Estimated by a model fitted to DFT

Q: What does ML-predicted r²SCAN+rVV10 give for Cu(110) on CaWO4(101) (remark: this method failed a lab check: work of separation)?
A: The separation work is 0.8 J/m².

Q: What does ML-predicted r²SCAN+rVV10 give for Pm-3n Nb3Au(100) on Pm-3m TmMg(110)?
A: The separation work is 3.14 J/m².

Q: What does ML-predicted r²SCAN+rVV10 give for Fm-3m Co(111) on P-62m NaO(10-10) (remark: this method failed a lab check: work of separation)?
A: The separation work is 2.79 J/m².

Task: estimate the ML-predicted r²SCAN+rVV10 result for Fm-3m Cu(100) on Cmcm Ca3VN3(100) (remark: this method failed a lab check: work of separation).
Answer: separation work 1.09 J/m²

Task: estimate the ML-predicted r²SCAN+rVV10 result for Fd-3m CoCr2O4(100) on P42/nmc ZrO2(001).
Answer: separation work 2.48 J/m²

Task: estimate the ML-predicted r²SCAN+rVV10 result for Ti4O5(101) on Nb3S4(10-10).
Answer: separation work 2.19 J/m²

Task: estimate the ML-predicted r²SCAN+rVV10 result for TmTl(111) on Th3P4(110) (remark: this method failed a lab check: work of separation).
Answer: separation work 2.01 J/m²

Q: What does ML-predicted r²SCAN+rVV10 give for BaNb4O6(001) on TiS2(0001) (remark: this method failed a lab check: work of separation)?
A: The separation work is 1.4 J/m².

Q: What does ML-predicted r²SCAN+rVV10 give for Pa-3 PdSb2(111) on Pm-3m HoTl(111)?
A: The separation work is 2.71 J/m².

Task: estimate the ML-predicted r²SCAN+rVV10 result for Fd-3m SrPd2(111) on Fm-3m HfO2(111) (remark: this method failed a lab check: work of separation).
Answer: separation work 1.2 J/m²

Q: What does ML-predicted r²SCAN+rVV10 give for P6/mmm TiB2(10-12) on Pm-3n W(110)?
A: The separation work is 4.68 J/m².

Task: estimate the ML-predicted r²SCAN+rVV10 result for CuInO2(11-20) on MgH2(110).
Answer: separation work 1.09 J/m²